Estimates, from a fitted model

Columns: ML-estimated melting temperature T_m [K]; ML-estimated heat of formation [eV/atom]
SrNi5 1500 -0.09
AgWCl6 580 -0.89
CuSnZr 1600 -0.48
Ni4Ge5 1000 -0.27
P2Ga 1200 -0.36
Rb3TbCl6 1100 -2.42
BaAl3CoF13 1100 -3.65
K2ZnGeS4 1100 -1.10
Tl3TbCl6 770 -1.68
K2In2SnS6 1000 -0.97
SrMnFe3Co5 1400 -0.02
Eu2GdCu6Pt2 1300 -0.44
KAg3As2Se5 740 -0.33
Ru2Se3 1400 -0.43
Ti3V [Pm-3n, no. 223] 1600 -0.01
CaRe2 2200 0.04